- amorphous In0.54Ga0.33Sn0.13Ox: ML-r2SCAN+rVV10 (remark: a learned potential made the glass) mean bond length 2.07 Å